Estimates from a network trained on simulations for real and hypothetical materials:

compound & symmetry & case & functional & remark & result \\
\hline
Ca/ZnS(001) & - & - & ML-r2SCAN meta-GGA & - & interfacial energy -4.89 J m-2 \\
ZnMgCs$_2$F$_6$ & P$\bar{3}$, no. 147 & - & ML-r²SCAN+U and HSE06 & - & ε$_∞$ 2.26 \\
W3MoSe6S2 & P3m1 & - & ML-r²SCAN+rVV10 & - & hole effective mass 0.89 m0 \\
C$_{17}$H$_{13}$F$_3$O$_2$S & P$\bar{1}$, no. 2 & (011) surface plane & ML-r²SCAN+rVV10 & - & VBM depth below vacuum 5.66 eV \\
GaRhFeHf & P$\bar{3}$, no. 147 & pair of Hf_Rh and Rh_Hf antisite defects, charge: 0 & ML-r2SCAN meta-GGA & - & E$_f$ (close antisite pair) 1.92 eV \\
In(101)/Bi$_{12}$SiO$_{20}$(100) & - & - & ML-r²SCAN+rVV10 & this method failed a lab check & work of separation W$_{sep}$ 0.71 J m-2 \\
AuPt$_2$Hf & Pmmn, no. 59 & (001) surface plane & ML-RPBE & - & RPBE adsorption energy of OH 0.41 eV \\
ML MoS$_2$ with a Lu$_{0.5}$Ti$_{0.5}$O$_{1.5}$N$_{0.17}$ overlayer & - & - & ML-r²SCAN with hybrid band edges & a learned potential made the glass; this method failed a lab check & conduction-edge offset (Lu$_{0.5}$Ti$_{0.5}$O$_{1.5}$N$_{0.17}$ relative to MoS$_2$) 1.79 eV \\
In$_4$CsAs$_3$S$_2$ & P$\bar{4}$m2, no. 115 & - & ML-PBEsol+U, on the structure from r²SCAN+rVV10 & - & ε$_∞$ 8.8 \\
amorphous Ge43Sb57 & - & - & ML-r²SCAN+rVV10 & a learned potential made the glass & mass density 5.83 g/cm^3 \\
amorphous Ag72Te22S6 & - & - & ML-r²SCAN+rVV10 & a learned potential made the glass & formation energy E$_f$ 0.00 eV atom⁻¹ \\
Hf(10$\bar{1}$1) on top of hexagonal ZnS(10$\bar{1}$0) [4H polytype] & - & - & ML-r²SCAN+rVV10 with HSE06 band edges & this method failed a lab check & Φ$_{Bn}$ 1.01 eV \\
Hf$_4$GeAs$_7$ & Pm, no. 6 & - & ML-r2SCAN meta-GGA & - & formation energy per atom -0.80 eV atom⁻¹ \\
Pt$_3$Ni$_4$W & C2/m, no. 12 & Ni diffusing interstitially, path: the easiest & ML-r²SCAN on a learned potential's paths & - & migration barrier 0.50 eV \\
TiSi/ZnTe(001) & - & - & ML-r2SCAN meta-GGA & - & interfacial energy 0.94 J m-2 \\
LaCu$_2$(10$\bar{1}$1) on top of Si$_3$Ge(110) [diamond structure (100)] & - & - & ML-r²SCAN+rVV10 with HSE06 band edges & this method failed a lab check & Φ$_{Bn}$ 0.41 eV \\
InNaFr$_2$Br$_6$ & Fm$\bar{3}$m, no. 225 & - & ML-r²SCAN+rVV10 & - & hole effective mass 2.01 m0 \\
Sb & R$\bar{3}$m, no. 166 & dilute Se dopant & ML-r²SCAN+rVV10 & - & enthalpy of dissolution of the solute from its elemental form -0.07 eV \\
Au$_3$TeSe & P$\bar{3}$, no. 147 & - & ML-HSE06 hybrid DFT & - & estimated bandgap 0.00 eV \\
amorphous SiO$_2$/HfO$_2$ with a mixed-oxide dipole layer (50% Ga, 50% Ca) & - & - & ML-r2SCAN meta-GGA & a learned potential made the glass; this method failed a lab check; the HfO2 is largely crystalline & threshold voltage shift -0.451 V \\
Zn$_3$Ti$_2$CaBa$_{13}$O$_{21}$ & P$\bar{1}$, no. 2 & - & ML-r2SCAN meta-GGA & - & ε$_∞$ (r2SCAN) 4.11 \\
SrCaAl3GaO8 & Pm & - & ML-r2SCAN meta-GGA & - & bulk modulus K 108 GPa \\
Zr$_2$CoS$_4$ & C2/m, no. 12 & pair of Co_Zr and Zr_Co antisite defects, charge: 0 & ML-r2SCAN meta-GGA & - & E$_f$ (close antisite pair) 1.89 eV \\
Nb$_3$Sc–SiO$_2$ interface & - & - & ML-r2SCAN meta-GGA & a learned potential made the glass; this method failed a lab check & Φ$_m$,eff 3.55 eV \\